Compound; Method; Unrelaxed work of separation [J/m²]
Ti(0001)/1L-BiOBr contact; ML-r²SCAN+rVV10; 2.52
monolayer Bi2Te3 on Co(10-10); ML-r²SCAN+rVV10; 2.18
monolayer PtTe2 on Ru(10-10); ML-r²SCAN+rVV10; 2.34
monolayer BiOCl on Cd(0001); ML-r²SCAN+rVV10; 0.31
PtTe2/1L-SnSe contact; ML-r²SCAN+rVV10; 0.39
monolayer Bi2Se3 on As(0001); ML-r²SCAN+rVV10; 0.28
CoSi2(110)/1L-ZrSe2 contact; ML-r²SCAN+rVV10; 0.76
Pd(100)/1L-GaSe contact; ML-r²SCAN+rVV10; 1.25
In(001)/1L-GaTe contact; ML-r²SCAN+rVV10; 0.31
CoSi2(111)/1L-arsenene contact; ML-r²SCAN+rVV10; 0.79
TiC(100)/1L-SnSe2 contact; ML-r²SCAN+rVV10; 0.62
monolayer MoS2 on AuAl2(111); ML-r²SCAN+rVV10; 0.72
Pd(111)/1L-SnSe contact; ML-r²SCAN+rVV10; 1.95
monolayer MoSSe (Se side down) on VSe2; ML-r²SCAN+rVV10; 0.32
Td-WTe2/1L-Bi2Te3 contact; ML-r²SCAN+rVV10; 0.25
Re(0001)/1L-SnO contact; ML-r²SCAN+rVV10; 1.65